Neural-network predictions for possibly hypothetical materials:

AtCaO₆Ta [P312] by ML-r²SCAN → density ρ 6.76 g/cc
Fe₅Ni₁₀Tl₃W₆ [C2/c] by ML-r²SCAN → density ρ 12.5 g/cc